# Approximate values from a learned model for materials that may not exist (not simulated directly)

stannite copper magnesium tin sulfide by ML-r²SCAN => effective mass of a hole (m*h) 1.03 m₀